Estimates for ideal, clean interfaces

BaCeO3(001) (Pnma) grown on MgO(100) (Fm-3m) by surrogate r²SCAN+rVV10 -> separation work 0.81 J/m^2
LaPt2(111) (Fd-3m) grown on YB12(111) (Fm-3m) by surrogate r²SCAN+rVV10 -> separation work 4.33 J/m^2